# Approximate values from a learned model for real and hypothetical materials

1. Pt(111) coating on IrO2(100) (rutile type): ML-r2SCAN+rVV10 (remark: this method failed a lab check) work of separation 2.4 J/m²
2. orthorhombic erbium cobaltite: ML-r2SCAN+U mean electron mass 1.4 m_e
3. SrNiZn2 (Cmcm): ML-r2SCAN meta-GGA shear modulus 24 GPa
4. BaCaV4Co4O16 (R-3m), (12-32) surface, from the bulk band edges: ML-HSE06 hybrid DFT ionization energy 7.1 eV